Formula & Theory & Interfacial energy per unit area (γ$_{int}$) [J/m²] \\
\hline
CdS(000$\bar{1}$) with a HfSi overlayer & ML-r²SCAN & -0.2 \\
4H-SiC(000$\bar{1}$) with a ZrTe$_{3}$ overlayer & ML-r²SCAN & 1.5 \\
SiGe(001) with a Ru$_{2}$Si overlayer & ML-r²SCAN & 0.2 \\
AlAs(110) with a TaN overlayer & ML-r²SCAN & -0.5 \\